Machine-learning estimates, not calculations

## Pnnm CrB4(100) on Pm-3m TiIr3(100)
ML-r²SCAN+rVV10 results
work of interfacial separation: 6.14 J/m²

## Fm-3m ScSe (100) on a Pnnm FeP2 (101) substrate
ML-r²SCAN+rVV10 results
remark: this method failed a lab check: work of separation
work of interfacial separation: 2.17 J/m²

## P6_3/mmc Ru (0001) on a P6_3/mmc CuS (0001) substrate
ML-r²SCAN+rVV10 results
work of interfacial separation: 2.67 J/m²

## R-3m Sb (01-15) on an I4/mmm Gd2BiO2 (101) substrate
ML-r²SCAN+rVV10 results
work of interfacial separation: 0.5 J/m²